Estimated by a model fitted to DFT

Crystal  Symmetry  Case  Method  Remark  Result
beta-gallium sesquioxide  C2/m, no. 12  Cl_i-Ge_Ga associate  ML-HSE  -  binding energy (positive if they attract) (Ge_Ga(+1) + Cl_i(+1) → Ge_Ga–Cl_i(+2)) -0.46 eV
2H-moly disulfide  P63/mmc, no. 194  F_S-Cl_S associate  ML-predicted HSE  -  binding energy (positive if they attract) (Cl_S(+1) + F_S(+1) → Cl_S–F_S(+2)) -0.12 eV
wurtzite zinc monoxide  -  Lu_Zn-Al_Zn associate  ML-estimated HSE  -  binding energy (positive if they attract) (Al_Zn(+1) + Lu_Zn(+1) → Al_Zn–Lu_Zn(+2)) -0.43 eV
ferroelectric orthorhombic hafnium(IV) oxide  -  Sr_Hf-Lu_Hf associate  estimated HSE  -  binding energy (positive if they attract) (Lu_Hf(-1) + Sr_Hf(-2) → Lu_Hf–Sr_Hf(-3)) -0.3 eV
HfZrO4  Pc  As on Zr's site next to W on Zr's site, an ordered alloy  estimated HSE  -  binding energy (positive if they attract) (Fermi level at the host's own trapped hole's level) 0.28 eV
tetragonal zirconium(IV) oxide  -  migration of the Cd interstitial, net charge 0  ML-predicted r²SCAN  -  migration barrier 1.27 eV
3C-carborundum  -  Li_i-Mg_C associate  ML-estimated HSE  -  binding energy (positive if they attract) (Mg_C(+1) + Li_i(+1) → Mg_C–Li_i(+2)) 0.42 eV
zinc-blende ZnSe  -  Re_Zn-Li_Zn associate  ML-HSE  shallow levels aren't counted  transition level above valence band (0/-1) 2.08 eV
InP  F-43m  Ti migration by the interstitial mechanism, zinc-blende, charge 0  estimated HSE  -  migration barrier 1.15 eV
ZnTe  F-43m  F on Te's site next to interstitial K  ML-predicted HSE  -  binding energy (positive if they attract) (F_Te(-1) + K_i(+1) → F_Te–K_i(0)) 0.84 eV
corundum (aluminum(III) oxide)  -  Cr_i-Y_Al associate  ML-estimated HSE  shallow levels aren't counted  transition level above valence band (0/-1) 7.26 eV
diamond cubic elemental silicon  -  vanadium interstitial defect next to a vacancy  estimated HSE  -  binding energy (positive if they attract) (v_Si(-1) + vanadium_i(0) → v_Si–vanadium_i(-1)) 3.01 eV